According to ML-r²SCAN, Ni7SnN2 in I4/mmm has a ħω_p of 3.24 eV.

According to ML-r²SCAN, CoIn/a-SiO2 (remark: a learned potential made the glass; this method failed a lab check) has an eWF of 4.09 eV.